Estimates, from a fitted model

Columns: ML-estimated room-temperature thermal conductivity [W m⁻¹ K⁻¹]; ML-estimated compression modulus [GPa]; ML-estimated coefficient of linear thermal expansion [ppm/K]; ML-estimated melting point T_m [kelvin]
RbInTe2 is 0.94 17.4 25.9 1044
FeCoSb is 18.2 122 11.9 1316
TaSe5 is 8.1 27.0 15.7 909
Tb2SiO5 is 3.18 113 7.4 2239
EuMn4Al8 is 12.6 92 14.1 1505
LuTi4Se8 is 1.04 65 13.8 1601
CdInSbSe is 3.35 47.9 5.7 1060
CsVGeO5 is 1.84 53 11.5 1195
Sm2FeWO6 is 2.59 160 8.5 1924
Rb2ZrGe3O9 (P63/m) is 2.19 71 9.5 1596
rhombohedral Li2ZrSeO6 (R3, No. 146) is 3.66 118 13.3 1380
orthorhombic CaGd2O4 (Pnma, No. 62) is 2.01 111 11.8 2334
Ca(HS)2 is 7.1 20.8 14.7 847
Mg0.33Tm0.001Mo1.669O4 is 4.82 169 7.0 1572
CrCl6 is 1.27 9.5 34.0 298
Er2La2Lu2Si6O21 is 2.72 149 3.8 2023
Rb2Tl3In10AsS19 is 0.69 29.0 16.5 1028
Na2AsS3 is 1.18 22.2 28.8 762
Au1.7In0.3O3 is 7.4 122 6.9 1129
Tl2GeS3 is 0.56 20.7 19.6 771
KAg9Te5 is 0.211 43.8 24.9 1099
LiCdBi is 2.51 39.4 17.6 718
NbFeSn is 8.0 139 9.8 1537
Ga0.25In0.75S is 2.13 34.7 14.6 1069